Surrogate-model predictions

ML-estimated r2SCAN+rVV10 predicts that the Mo(100)/KCl(100) interface (remark: this method failed a lab check: work of separation) has a work of separation (WoS) of 0.46 J/m2.

ML-estimated r2SCAN+rVV10 predicts that the Rh(111)/RbTbSe2(10-14) interface (remark: this method failed a lab check: work of separation) has a work of separation (WoS) of 1.49 J/m2.

ML-estimated r2SCAN+rVV10 predicts that the Ag(111)/InS(010) interface (remark: this method failed a lab check: work of separation) has a work of separation (WoS) of 1.06 J/m2.

ML-estimated r2SCAN+rVV10 predicts that the Ti(10-11)/Sn(100) interface has a work of separation (WoS) of 3.01 J/m2.

ML-estimated r2SCAN+rVV10 predicts that Fm-3m Ni(111) on Pnna BiNbO4(110) (remark: this method failed a lab check: work of separation) has a work of separation (WoS) of 1.55 J/m2.

ML-estimated r2SCAN+rVV10 gives P63/mmc TiSe(10-10) on Fm-3m Mg2Ge(110) (remark: this method failed a lab check: work of separation) a work of separation (WoS) of 0.8 J/m2.

ML-estimated r2SCAN+rVV10 predicts that the HfS3(001)/NaBr(110) interface has a work of separation (WoS) of 0.2 J/m2.

ML-estimated r2SCAN+rVV10 predicts that I4/mcm Ni2B(110) on I41/a BaWO4(101) (remark: this method failed a lab check: work of separation) has a work of separation (WoS) of 0.88 J/m2.